Machine-learning estimates (not first-principles results):

F$_{2}$Pb$_{3}$S$_{2}$ (I2$_{1}$3) by ML-r2SCAN meta-GGA -> energy of formation -1.4 eV/atom
Co3Pt on amorphous ZrO2 by ML-r2SCAN meta-GGA (remark: a learned potential made the glass) -> unrelaxed work of separation 1.8 J/m²
Cu$_{7}$LaSe$_{29}$Si$_{7}$Zn$_{7}$ (P4/mmm) by ML-r2SCAN meta-GGA -> plasma frequency 1.3 eV
AlCNZr (P3m1) by ML-r2SCAN meta-GGA -> mean lattice thermal conductivity with one isotope of each element at 300 K by the Boltzmann equation in r2SCAN 40 W/(m K)